Machine-learned estimates follow: all values approximate what the named method would give, and none is a calculation or measurement. Some random noise has been added.

The ML-r2SCAN data give the solute segregation energy (energy with the dopant at its preferred interface site less that with it in the semiconductor) for a substitutional N atom located at the Si(111)/V3Ge boundary (remark: an idealized interface) as about -3.4 eV.
For the Al-on-Ge substitution with Na at a site normally held by Ge as its nearest neighbour in Ge, ML-HSE06 gives the association energy (energy released on pairing, with all species neutral) as about 0.6 eV.
The ML-HSE06 number for the binding energy (drop in energy from two distant neutral defects to one neutral pair) of one vanadium atom in an interstitial position paired with an extra C atom between lattice sites at nearest-neighbour distance in SiGe is 2.13 eV.
In this work, the interfacial segregation energy for substitutional In at the interface of Pd5In3 on Si(111) (remark: an idealized interface) at the ML-r2SCAN level is -1.61 eV.
Question: For an interface holding H at 1/3 monolayer coverage between Cu(001) and TiO2-ended BaTiO3(001) (cubic perovskite structure) (remark: this method failed a lab check: a work of adhesion's change between two substrates), what is the relaxed work of separation (impurity left on the energetically preferred surface) in ML-r2SCAN+rVV10? Answer: about 0.9 J/m².
Turning to interstitial Pd and Cd occupying one Hf site on neighbouring sites in monoclinic HfO2, the ML-HSE06 pair binding energy (energy of the isolated neutral defects minus that of the neutral pair) amounts to 5.3 eV.
Q: What is the ML-r2SCAN segregation energy per atom (most stable interface position minus a position inside the semiconductor) for substitutional Mg placed at the NbAu2-on-Si(111) interface (remark: an idealized interface)? A: about -2.8 eV.
The ML-HSE06 prediction for the neutral binding energy (referenced to the two isolated neutral defects, positive if pairing is favoured) of an extra Cr atom between lattice sites and the Cu_Al substitutional defect side by side in α-Al2O3 is 7.0 eV.
